Machine-learning estimates, not calculations

Formula	Symmetry	Case	Functional	Remark	(+/0) thermodynamic transition level above the valence band edge [eV]
alpha-Al2O3	R-3c	Sr on Al's site next to Te on O's site	surrogate HSE06	shallow levels aren't counted	2.45